Learned estimates of DFT results for materials that may not exist (not calculations):

When monoclinic GaZn3La5 [No. 12] is calculated with ML-HSE06 hybrid DFT, the bandgap calculated with spin–orbit coupling (SOC) is 0.00 eV.
When Zr4IrGe [P21/m] is calculated with ML-r2SCAN meta-GGA, the bandgap calculated with spin–orbit coupling (SOC) is 0.00 eV.
When trigonal Y3As2Te [No. 164] is calculated with ML-r²SCAN+rVV10, the bandgap calculated with spin–orbit coupling (SOC) is 0.00 eV.
When RaMg2Si2O7 [Cmcm] is calculated with ML-HSE06 hybrid DFT, the bandgap calculated with spin–orbit coupling (SOC) is 6.06 eV.
When triclinic In4TiZrTe7As2 [No. 2] is calculated with ML-HSE06 hybrid DFT, the bandgap calculated with spin–orbit coupling (SOC) is 0.61 eV.
We ran ML-r2SCAN meta-GGA on trigonal TiPaCuO6 [No. 149] and found that its bandgap calculated with spin–orbit coupling (SOC) is 0.95 eV.
When cubic plutonium sesquicarbide (Pu2C3) [No. 220] is calculated with ML-r2SCAN meta-GGA, the bandgap calculated with spin–orbit coupling (SOC) is 0.00 eV.
When Al2TeO6 [P21/c] is calculated with ML-HSEsol, the bandgap calculated with spin–orbit coupling (SOC) is 4.98 eV.
When tetragonal Ge5H4Se11O2F2 [No. 82] is calculated with ML-HSE06 hybrid DFT, the bandgap calculated with spin–orbit coupling (SOC) is 2.39 eV.
We ran ML-HSE06 hybrid DFT on tetragonal HfRbCsSi2O7 [No. 83] and found that its bandgap calculated with spin–orbit coupling (SOC) is 6.30 eV.
When tetragonal Ga3Rh4Si [No. 123] is calculated with ML-r2SCAN meta-GGA, the bandgap calculated with spin–orbit coupling (SOC) is 0.00 eV.
When triclinic Zr3CeO8 [No. 2] is calculated with ML-HSE06 hybrid DFT, the bandgap calculated with spin–orbit coupling (SOC) is 3.87 eV.
When monoclinic Mg2AlO5B [No. 10] is calculated with ML-HSE06 hybrid DFT, the bandgap calculated with spin–orbit coupling (SOC) is 6.84 eV.
We ran ML-HSE06 hybrid DFT on orthorhombic LuYS3 [No. 62] and found that its bandgap calculated with spin–orbit coupling (SOC) is 2.70 eV.
When tetragonal Al2BaTe4 [No. 97] is calculated with ML-r²SCAN+rVV10, the bandgap calculated with spin–orbit coupling (SOC) is 1.75 eV.
When SrMgSnSe4 [Fdd2] is calculated with ML-HSE06 hybrid DFT, the bandgap calculated with spin–orbit coupling (SOC) is 2.73 eV.
We ran ML-HSE06 hybrid DFT on orthorhombic CsSeSiN [No. 62] and found that its bandgap calculated with spin–orbit coupling (SOC) is 3.96 eV.
When monoclinic InYBr4 [No. 12] is calculated with ML-r²SCAN+rVV10, the bandgap calculated with spin–orbit coupling (SOC) is 2.02 eV.
We ran ML-r²SCAN+rVV10 on monoclinic Bi2Cd [No. 12] and found that its bandgap calculated with spin–orbit coupling (SOC) is 0.00 eV.
We ran ML-r2SCAN meta-GGA on SrY8Pd2Pt2Au2 [Pmmn] and found that its bandgap calculated with spin–orbit coupling (SOC) is 0.00 eV.
We ran ML-r2SCAN meta-GGA on HfMn2O6 [C2/c] and found that its bandgap calculated with spin–orbit coupling (SOC) is 1.68 eV.
When monoclinic Ag2ZrK2TeSeS2 [No. 3] is calculated with ML-HSE06 hybrid DFT, the bandgap calculated with spin–orbit coupling (SOC) is 2.34 eV.
We ran ML-HSE06 hybrid DFT on trigonal NbAgF6 [No. 163] and found that its bandgap calculated with spin–orbit coupling (SOC) is 4.38 eV.
When trigonal Gd2H2IBr3 [No. 156] is calculated with ML-HSE06 hybrid DFT, the bandgap calculated with spin–orbit coupling (SOC) is 3.74 eV.